At 300 K, As3 Co1 Cs2 Sn1 has an ML-estimated thermal conductivity of 1.00 W/(m K).
At 300 K, Al1 Cl1 Sr1 has an ML-estimated thermal conductivity of 14.3 W/(m K).